Estimates for ideal, clean interfaces

Compound & Theory & Remark & W$_{sep}$ [J m⁻²] \\
\hline
body-centered cubic W(110) on a PbSb$_{2}$O$_{6}$(10$\bar{1}$1) substrate & ML-predicted r²SCAN+rVV10 & this method failed a lab check: work of separation & 2.7 \\
Mo(110) in contact with MgTiO$_{3}$(0001) & ML-predicted r²SCAN+rVV10 & this method failed a lab check: a work of adhesion's change between two substrates & 1.4 \\
Rb$_{2}$Te(110) on a t-HfO$_{2}$(001) substrate & ML-predicted r²SCAN+rVV10 & - & 0.5 \\
MnAl(001) on an AlInN$_{2}$(010) [wurtzite (10-10)] substrate & ML-predicted r²SCAN+rVV10 & this method failed a lab check: work of separation & 2.7 \\
TaNi$_{2}$(110) on a Ga(001) substrate & ML-predicted r²SCAN+rVV10 & - & 3.2 \\
Pm-3n Mo3Ga(111) on Im-3m Mo(111) & ML-predicted r²SCAN+rVV10 & - & 5 \\
Cr(110) in contact with NiGe(111) & ML-predicted r²SCAN+rVV10 & this method has passed no lab check, and failed one on pairs that react & 3.7 \\
Ca$_{4}$As$_{2}$O(001) on a Li$_{2}$AgSb(100) substrate & ML-predicted r²SCAN+rVV10 & - & 1.3 \\
CuSe$_{2}$(101) on a HfSiO$_{4}$(110) substrate & ML-predicted r²SCAN+rVV10 & this method failed a lab check: work of separation & 0.3 \\
Im-3m Mo(100) on F-43m TmNiSb(110) & ML-predicted r²SCAN+rVV10 & this method failed a lab check: work of separation & 3.2 \\
CaZnF$_{4}$(101) on a CaBr$_{2}$(110) substrate & ML-predicted r²SCAN+rVV10 & - & 0.7 \\
Ti$_{5}$Si$_{3}$(0001) on a hexagonal C(0001) substrate & ML-predicted r²SCAN+rVV10 & - & 1.5 \\
Pm-3m ScAl3(110) on Pbcn Rh2S3(100) & ML-predicted r²SCAN+rVV10 & this method failed a lab check: work of separation & 2.5 \\
WSi$_{2}$(001) on a GdTaO$_{4}$(010) substrate & ML-predicted r²SCAN+rVV10 & this method failed a lab check: work of separation & 1.5 \\
ThIr$_{5}$(10$\bar{1}$0) on a MgMoN$_{2}$(10$\bar{1}$0) substrate & ML-predicted r²SCAN+rVV10 & this method failed a lab check: work of separation & 2.6 \\
TaS$_{2}$(0001) on a polar orthorhombic ZrO$_{2}$(210) substrate & ML-predicted r²SCAN+rVV10 & this method failed a lab check: work of separation & 0.5 \\
YIr$_{2}$(111) on a Cu$_{3}$Al(100) substrate & ML-predicted r²SCAN+rVV10 & - & 3.4 \\
Nb$_{4}$N$_{5}$(001) on a Hf(10$\bar{1}$0) substrate & ML-predicted r²SCAN+rVV10 & - & 4.4 \\
Cu$_{2}$O(111) on a FeAs$_{2}$(010) substrate & ML-predicted r²SCAN+rVV10 & - & 1.6 \\
cubic C(100) on a NiO(100) substrate & ML-predicted r²SCAN+rVV10 & - & 1.9 \\
Mo$_{2}$N(101) on a LiPd(0001) substrate & ML-predicted r²SCAN+rVV10 & - & 4 \\
Al(001) in contact with Ti$_{2}$N(101) & ML-predicted r²SCAN+rVV10 & this method has passed no lab check, and failed one on pairs that react & 2.9 \\
Fm-3m Au(111) on Fddd TiGe2(010) & ML-predicted r²SCAN+rVV10 & - & 2.4 \\
Pm-3m Cu3Au(111) on P63/mmc Tm(0001) & ML-predicted r²SCAN+rVV10 & - & 3.3 \\
ScSb(100) on a Ru(10$\bar{1}$1) substrate & ML-predicted r²SCAN+rVV10 & - & 3 \\
CsH(100) on a cubic CdSe(100) substrate & ML-predicted r²SCAN+rVV10 & - & 0.7 \\
HfSi(210) on a CdP$_{2}$(100) substrate & ML-predicted r²SCAN+rVV10 & this method failed a lab check: work of separation & 1.4 \\
I-42m Zr3GeO8(001) on Pm-3m KHgF3(100) & ML-predicted r²SCAN+rVV10 & - & 1.3 \\
TaN(11$\bar{2}$0) [P$\bar{6}$m2] on a SrCl$_{2}$(110) substrate & ML-predicted r²SCAN+rVV10 & this method failed a lab check: work of separation & 1.1 \\
NiGe(101) on an YSe(100) substrate & ML-predicted r²SCAN+rVV10 & - & 1.9 \\
Rh(001) on PbF2(111) (fluorite structure) & ML-predicted r²SCAN+rVV10 & this method failed a lab check: a work of adhesion's change between two substrates & 1 \\
P4/mmm MnGa(001) on Fm-3m Pt(110) & ML-predicted r²SCAN+rVV10 & - & 5.2 \\